{"formula": "GdSnPO6", "sg": "P6_3/m", "xc": "ML-r²SCAN", "formation energy per atom [eV atom⁻¹]": -2.65}